Estimates, from a fitted model

Inset: ordered Al$_{0.7}$Ga$_{0.3}$As$_{0.2}$P$_{0.8}$; ML-estimated band gap energy = 2.09 eV.
CsV$_{2}$AgO$_{6}$ features an ML-estimated E_g of 2.1 eV.